Estimates from a network trained on simulations for real and hypothetical materials (not first-principles results).

Ba2TiS4 (Pnma, No. 62), Al substituting for Ti, in the growth that favours it most by ML-r2SCAN+rVV10 with HSE06 band edges (remark: further charges may be stable) → formation energy with the Fermi level at midgap 0.01 eV
AlBiCu2O2Se2 (P4mm, No. 99), Bi vacancy, in the growth that favours it most by ML-r2SCAN with HSE06 band edges (remark: further charges may be stable) → formation energy with the Fermi level at midgap 0.97 eV
BaSe3 (P-421m), Hf on Se's site, in the growth that favours it most by ML-r2SCAN+rVV10 with HSE06 band edges (remark: further charges may be stable) → formation energy with the Fermi level at midgap 3.59 eV
RhIr3Sb4Se4 (R3, No. 146), Ir antisite on the Sb site, in the growth that favours it most by ML-r2SCAN with HSE06 band edges (remark: further charges may be stable) → formation energy with the Fermi level at midgap 2.75 eV